Estimates for ideal, clean interfaces

| crystal | theory | remark | work of separation W$_{sep}$ [J/m²] |
|---|---|---|---|
| P3121 AlPO4(0001) on P3121 GaAsO4(0001) | surrogate r²SCAN+rVV10 | - | 2.3 |
| Fm-3m Yb(111) on Pm-3m CsPbF3(110) | surrogate r²SCAN+rVV10 | this method failed a lab check: work of separation | 1.2 |
| Fe$_3$O$_4$(111) on top of SrMg(100) | surrogate r²SCAN+rVV10 | - | 2.6 |
| Co$_2$Si(001) on top of WN(0001) | surrogate r²SCAN+rVV10 | - | 5.9 |
| YB$_2$(10$\bar{1}$0) on top of NiB(111) | surrogate r²SCAN+rVV10 | - | 4.4 |
| Cd(0001)/TiC(001) | surrogate r²SCAN+rVV10 | this method has passed no lab check, and failed one on pairs that react | 1.3 |
| SrO$_2$(001) on top of LaBO$_3$(101) | surrogate r²SCAN+rVV10 | - | 0.6 |
| Ba(110) on Zr-ended SrZrO3(010) (orthorhombic perovskite structure) | surrogate r²SCAN+rVV10 | this method failed a lab check: a work of adhesion's change between two substrates | 1.3 |
| Ni$_2$Si(101) on top of Na$_2$O(110) | surrogate r²SCAN+rVV10 | this method failed a lab check: work of separation | 1.9 |
| Cu(111)/PdCoO$_2$(01$\bar{1}$2) | surrogate r²SCAN+rVV10 | this method has passed no lab check, and failed one on pairs that react | 2.1 |
| IrO$_2$(100) on top of NaHoS$_2$(10$\bar{1}$4) | surrogate r²SCAN+rVV10 | this method failed a lab check: work of separation | 1.2 |
| Hf(0001)/LaInO$_3$(001) | surrogate r²SCAN+rVV10 | this method failed a lab check: a work of adhesion's change between two substrates | 3.9 |
| body-centered cubic W(110) on top of Gd$_2$O$_3$(110) | surrogate r²SCAN+rVV10 | this method failed a lab check: work of separation | 2.1 |
| P63/mcm Hf5Si3(10-10) on Pnnm OsAs2(010) | surrogate r²SCAN+rVV10 | this method failed a lab check: work of separation | 3.3 |
| V$_3$B$_4$(112) on top of PdTe$_2$(0001) | surrogate r²SCAN+rVV10 | - | 1.8 |
| I4/mmm In(001) on Fm-3m ScB12(100) | surrogate r²SCAN+rVV10 | - | 1.9 |